1. Be3Si4Ni5Mo10 (I-4m2): ML-r²SCAN net magnetic moment μ 0.00 μB per atom
2. Al6TeP2Se4S (Cm), T/K = 300: ML-r²SCAN+rVV10 100 × κC/(κP + κC) 1
3. LiCa3B6C30 (Cccm): ML-r²SCAN ΘD 893 K
4. ZrW2 (Fd-3m), (111) surface: ML-r²SCAN half the trace of the surface stress tensor (tensile positive) 1.6 N/m
5. Nd3WO6(BiO3) (R3m): ML-r²SCAN maximum shear piezoelectric coefficient d 17 pC/N
6. full-Heusler Cu2MnIn: ML-r²SCAN saturation magnetisation μ_0M_s 0.78 T
7. La7Sc2In7Sb16 (P2_1): ML-r²SCAN+rVV10 and r²SCAN max. thickness-shear k² 1 %
8. Sr2Sn3AlAu4 (P-4m2): ML-r²SCAN electrical resistivity times electron mean free path (ρ·λ) for transport along the best axis 14 ×10⁻¹⁶ Ω m²
9. LuVSi (P4/nmm): ML-r²SCAN slope of ln(magnetic moment) vs. ln(volume) 1.4
10. Y2Pt4CuGe3 (P-4m2): ML-r²SCAN shear sound velocity 1.5 km s⁻¹
11. Sr5Ca5Y11 (Pmmm): ML-r²SCAN C13 14 GPa
12. Y5InSe5 (C2/m): ML-r²SCAN+rVV10 C44 30 GPa
13. V2MoIn (Ama2): ML-r²SCAN C13 95 GPa
14. Nb7CoPS9 (C2/m): ML-r²SCAN color coordinate L* 72
15. BaCdSe2 (Pmc2_1): ML-r²SCAN+rVV10 shifted to the HSE06 gap static electronic birefringence 0.05
16. Ca4Gd6CrO16 (I-4): ML-r²SCAN+SOC SOC-induced valence-band spin splitting 0.2 meV